Estimated by a model fitted to DFT

Ba₂HfS₄ (110) (I4/mmm)/La₂O₃ (0001) (P3̄m1) interface by ML-predicted r2SCAN+rVV10 => work of separation 0.95 J m-2
CdP₂ (100) (Pna2₁)/SrMoO₄ (001) (I4₁/a) interface by ML-predicted r2SCAN+rVV10 => work of separation 0.59 J m-2
Au (001)/Ti-terminated Ti₂AlC (0001) (211 MAX type) by ML-predicted r2SCAN+rVV10 (remark: this method has passed no lab check, and failed one on pairs that react) => work of separation 4.38 J m-2
YSi (010) (Cmcm)/CdSnP₂ (110) (I4̄2d) interface by ML-predicted r2SCAN+rVV10 (remark: this method failed a lab check: work of separation) => work of separation 1.71 J m-2
LaGa₂ (101̄2) (P6/mmm)/PbSe (100) (Fm3̄m) interface by ML-predicted r2SCAN+rVV10 (remark: this method failed a lab check: work of separation) => work of separation 1.53 J m-2
Ag₂F (011̄1) (P3̄m1)/Pt₃Te₄ (0001) (R3̄m) interface by ML-predicted r2SCAN+rVV10 => work of separation 0.8 J m-2
SrAg₅ (0001) (P6/mmm)/CoAl (110) (Pm3̄m) interface by ML-predicted r2SCAN+rVV10 => work of separation 2.39 J m-2
LaAlO₃ (100) (Pm3̄m)/Bi₂GeO₅ (100) (Cmc2₁) interface by ML-predicted r2SCAN+rVV10 => work of separation 2.23 J m-2
HfN (100) (Fm3̄m)/InAs (110) (F4̄3m) interface by ML-predicted r2SCAN+rVV10 (remark: this method failed a lab check: work of separation) => work of separation 1.39 J m-2
P41212 TeO2(110) on C2/c GdNbO4(22-1) by ML-predicted r2SCAN+rVV10 => work of separation 1.18 J m-2
YCu₅ (0001) (P6/mmm)/CaI₂ (0001) (P3̄m1) interface by ML-predicted r2SCAN+rVV10 (remark: this method failed a lab check: work of separation) => work of separation 0.3 J m-2
Rh₂P (110) (Fm3̄m)/CuInS₂ (103) (I4̄2d) interface by ML-predicted r2SCAN+rVV10 (remark: this method failed a lab check: work of separation) => work of separation 1.64 J m-2
Mo (111) (Im3̄m)/YH₂ (111) (Fm3̄m) interface by ML-predicted r2SCAN+rVV10 => work of separation 2.34 J m-2
HgPo (110) (Fm3̄m)/LaMg₂ (111) (Fd3̄m) interface by ML-predicted r2SCAN+rVV10 => work of separation 2.46 J m-2
Cu₂ZnSiS₄ (110) (Pmn2₁)/MgF₂ (110) (P4₂/mnm) interface by ML-predicted r2SCAN+rVV10 => work of separation 0.25 J m-2
P21/c Ba2Bi2O5(100) on R-3m RbSmO2(10-14) by ML-predicted r2SCAN+rVV10 => work of separation 0.56 J m-2